Learned estimates of DFT results for possibly hypothetical materials:

ML-r²SCAN gives V$_{6}$Al$_{4}$NbSr$_{4}$O$_{20}$ (P-1, no. 2) a predicted minimum direct band gap of 0.37 eV.

ML-HSE06 predicts that Bi$_{4}$O$_{4}$Y$_{3}$ (Amm2, no. 38) has a magnetization M of 0.000 μB per atom.

ML-r²SCAN predicts that La8Sc7SiPdRh7 (Pmmn) has a reflectivity at 650 nm of 52.4 %.

ML-r2SCAN+U gives Pu$_{2}$Br$_{4}$F (R-3m, no. 166) a reflectivity at 633 nm of 13.1 %.

ML-r²SCAN predicts that Cu$_{4}$Zr$_{3}$Si$_{4}$ (Immm, no. 71) has a largest intraband plasma frequency of 3.95 eV.

ML-HSE06 gives C$_{15}$H$_{11}$ClF$_{3}$PO$_{2}$S (P2$_{1}$, no. 4) a predicted minimum direct band gap of 4.17 eV.

ML-r²SCAN predicts that AgYTeS (P3m1, no. 156) has a r2SCAN band gap without spin-orbit coupling of 1.65 eV.

ML-r2SCAN+rVV10 gives Fe (110)/MgAl$_{2}$O$_{4}$ (001) (spinel type) (remark: this method failed a lab check) a work of adhesion (limited to the metal's work of cohesion) of 0.96 J/m².

ML-r²SCAN predicts that ordered Sr$_{0.6}$Ca$_{0.4}$O (P1, no. 1) has a cohesive energy E$_{c}$ of 5.38 eV/atom.

ML-r2SCAN+rVV10 gives melt-quenched amorphous Zr$_{0.62}$Si$_{0.21}$Y$_{0.17}$O$_{1.915}$ (remark: a learned potential made the glass) an average distance between bonded atoms of 2.097 Å.

ML-r2SCAN+rVV10 with HSE06 band edges gives LuNiSb (100) on ZnO (11-20) a conduction band step from ZnO to LuNiSb of 0.49 eV.

ML-r²SCAN gives V$_{2}$Tl$_{4}$O$_{11}$ (Cm, no. 8) a maximum energy harvesting figure of merit of 5.28 GPa.

ML-r2SCAN+rVV10 gives NaTl2PSe3S (Cm) a predicted minimum direct band gap of 1.37 eV.

ML-r²SCAN predicts that BaOCNBr (Pnma, no. 62) has a highest longitudinal-optic mode frequency at the Brillouin zone centre of 2213 1/cm.

ML-r²SCAN gives AuLa$_{3}$Zr$_{8}$ (C222, no. 21) a volume-normalised absorption cross-section of a small spherical particle in water over 400–700 nm of 14.8 μm²/μm³.

ML-r²SCAN gives Al$_{2}$In$_{7}$Y$_{3}$ (Cmmm, no. 65) a reflectivity at 450 nm of 62.9 %.